NiCo2La5 [I4/mcm]
functional: ML-r²SCAN
reflectance (633 nm): 63.5 %

Zr2B [I4/mcm]
functional: ML-r²SCAN
reflectance (633 nm): 55.3 %

Sn3Y10As3 [P-62m]
functional: ML-r²SCAN
reflectance (633 nm): 44.3 %

Ba2Mg4Ca3 [Fmmm]
functional: ML-r²SCAN
reflectance (633 nm): 69.1 %